A fitted model's guesses for real and hypothetical materials

According to ML-r2SCAN, Ca3Al2Pd3O12 (calcium aluminum palladium oxide) (P1) has a max. polar LO freq. of 747 1/cm.
At the ML-r2SCAN level, CeCo4O8 (cerium cobalt oxide) (C2/c) shows a max. polar LO freq. of 716 1/cm.
At the ML-r2SCAN+U and PBEsol+U level, Bi3ZrO7 (P21) shows a max. polar LO freq. of 677 1/cm.
At the ML-r2SCAN level, PrP3O9 (C2221) shows a max. polar LO freq. of 1374 1/cm.
At the ML-r2SCAN+rVV10 and r2SCAN level, K3CuO (potassium copper oxide) (Imm2) shows a max. polar LO freq. of 482 1/cm.
At the ML-r2SCAN+rVV10 and HSE06 level, Ag2TcBr3Cl3 (Pc) shows a max. polar LO freq. of 332 1/cm.
At the ML-r2SCAN+rVV10 and r2SCAN level, BaBrF (P4/nmm) shows a max. polar LO freq. of 326 1/cm.
At the ML-r2SCAN and r2SCAN+rVV10 level, Pb3SnV4S12F4 (P-1) shows a max. polar LO freq. of 527 1/cm.